Note: every value here is a machine-learned estimate of the named method's result; none was calculated or measured. Some random noise has been added.

The ML-estimated r2SCAN+rVV10 interfacial work of separation for MgF2(101) (rutile structure) coated with Nb(110), with 0.30 ML of S at the boundary (remark: this method failed a lab check: a work of adhesion's change between two substrates) is about 0.34 J/m2.
Next is an interstitial Fe atom and Y at a site normally held by Zr in adjacent positions in the ZrO2 lattice, where ML-estimated HSE06 puts the neutral-state binding energy at 4.6 eV.
Property: relaxed film-substrate work of separation; system: a film of Rh(111) on β-gallia-type Ga2O3(100) with 0.61 ML of Si at the interface (remark: this method failed a lab check: a work of adhesion's change between two substrates); ML-estimated r2SCAN+rVV10 value: 0.48 J/m2.
In the ML-estimated HSE06 description of a substitutional Y atom and an interstitial Pt atom side by side in Si (Fd-3m) (remark: all defects neutral), the defect-defect binding energy is 2.6 eV.
Turning to W at a site normally held by Si next to one Mg atom in place of a host Si atom in Si (Fd-3m), the ML-estimated HSE06 pair binding energy (neutral charge states, negative if unbound) amounts to 1.14 eV.
[ML-estimated r2SCAN] The bulk-to-interface segregation energy for an interface between Mo3Si and Ge(001) containing an extra O atom between lattice sites (remark: an idealized interface) is -0.4 eV.
When a pair of adjacent defects in Ge (Fd-3m) comprising substitutional S on the Ge site and S on a host lattice site is treated with ML-estimated HSE06, the association energy (energy released on pairing, with all species neutral) is about 1.8 eV.
Modelling Ta(110)/In2O3(110) (bixbyite structure) with B at 4.1 atoms per nm² between film and substrate (remark: not checked against measurements) with ML-estimated r2SCAN, one finds that the interfacial work of separation (both surfaces relaxed, impurity retained by the one that binds it more strongly) is about 2.7 J/m².
